Estimated by a model fitted to DFT

AlAs, diffusion of aluminum-site molybdenum via aluminum vacancies, q = -2 / ML-predicted DFT-r2SCAN / migration barrier: 2.33 eV
beta-Ga2O3, complex formed by nitrogen incorporated on the oxygen sublattice and molybdenum incorporated on the gallium sublattice / ML-estimated DFT-HSE06 / pair binding energy for Mo_{Ga}⁰ + N_{O}⁻ → (Mo_{Ga}–N_{O})⁻ (energy cost of separating the pair): 0.08 eV
alpha-Al2O3 in R-3c, complex formed by an interstitial hydrogen atom and sodium incorporated on the aluminum sublattice / ML-estimated DFT-HSE06 / pair binding energy for neutral pair from neutral constituents (energy cost of separating the pair): 6.17 eV
monoclinic HfO2, complex formed by an interstitial cobalt atom and iodine incorporated on the oxygen sublattice / ML-DFT-HSE06 / pair binding energy for Fermi energy at mid-gap (energy cost of separating the pair): 0.08 eV